Machine-learning estimates, not calculations

formula; system; functional; neutral binding energy [eV]
4H-SiC; titanium in place of one silicon atom beside niobium replacing a carbon atom; ML-estimated HSE06; 1.03